Values estimated by a neural network for known or invented materials (not calculations).

crystal  functional  remark  work of separation [J m⁻²]
PtCoO₂(0001)/TaSi₂(0001)  ML-r2SCAN+rVV10  this method failed a lab check  6.6
LaMg₃(100)/Sb₂S₃(100)  ML-r2SCAN+rVV10  this method failed a lab check  2.4
RbAlF₄(100)/Si₂N₂O(110)  ML-r2SCAN+rVV10  this method failed a lab check  1.3
La₂O₂Se(01-11)/RbAgO(100), fit 4  ML-r2SCAN+rVV10  this method failed a lab check  0.5
I4/mmm In(001) on C2/c NdNbO4(110)  ML-r2SCAN+rVV10  this method failed a lab check  0.6
Fm-3m Al(111) on P4/nmm BiOF(001)  ML-r2SCAN+rVV10  this method failed a lab check  0.6
rhombohedral InSe(0001)/MgAl₂O₄(111)  ML-r2SCAN+rVV10  this method failed a lab check  0.8
ZrIr₃(100)/SrCO₃(100), fit 3  ML-r2SCAN+rVV10  this method failed a lab check  1.1